Estimates, from a fitted model

For each compound: ML-estimated thermal conductivity κ [W/(m K)]; ML-estimated highest phonon frequency [cm-1]; ML-estimated heat of formation [eV/atom]; ML-estimated Debye characteristic temperature [K]
V₂CrTe₄ = 1.72, 260, -0.49, 214
ZrSnSb = 19.3, 220, -0.67, 301
Bi₂CoS₄ = 0.98, 330, -0.39, 202
SCl₄ = 1.33, 530, -0.30, 151
Ni₃Hf₃Se₄ = 5.3, 260, -0.98, 260
TeS₂ = 1.79, 380, 0.00, 177
PdCaO₃ [R-3] = 6.5, 620, -1.70, 467
PdZn₂O₄ = 5.9, 630, -1.25, 416
Ge₂Mn₃Te₆ [P-31c] = 1.50, 270, -0.34, 156
Zn₄Gd₈Sr₅O₂₁ = 1.77, 640, -3.22, 389
Ni₇Sb₂O₁₂ = 7.9, 690, -1.43, 532
Ho₀.₈₉Cd₀.₁₁O₂ [P4₂/nmc] = 2.64, 740, -3.16, 386
SrRb₂P₂O₆Cl₂ = 0.94, 1100, -2.70, 293
AgBiTe₀.₀₈Se₀.₉₂O = 0.51, 400, -0.67, 207
V₀.₉₇Hf₀.₀₃S₂ = 4.79, 400, -0.98, 325
Cr3O4 = 11.8, 660, -2.34, 675
Zr₃P₂ = 8.5, 380, -1.38, 368
Ca₀.₄Sr₀.₆F₂ = 3.95, 360, -4.23, 409
Bi₄Ba₃Ta₂O₁₄ [P-1] = 0.95, 770, -2.39, 282
In₀.₈AsAl₀.₂ = 6.8, 350, -0.36, 261
Be9Al3Ga4As13 = 10.2, 540, -0.35, 422
CaSiAs2 = 5.0, 430, -0.69, 274
Hf0.005Tm1.995O3 [C2/m] = 6.0, 620, -3.95, 386
MoBr6 = 1.07, 330, -0.53, 128
FeCdGeAs₃ = 1.83, 300, -0.13, 259
Ce12Co6As17 = 1.86, 240, -1.17, 269
K2Gd0.9Y0.1F = 1.74, 220, -1.42, 171
WCuSe₃ = 2.37, 290, -0.41, 201
Ca2.958Mn0.003In0.099Al1.94Si2.6Ge0.4O12 [Ia-3d] = 5.6, 1000, -3.35, 778
Pr₀.₀₈Rh₁.₉₂O₃ = 11.6, 660, -1.02, 473
Ta₃Ba₆HSe₁₄ [Pmn2₁] = 0.59, 610, -1.55, 161
Cs4Li2CoBi2Br14 = 0.298, 240, -1.42, 133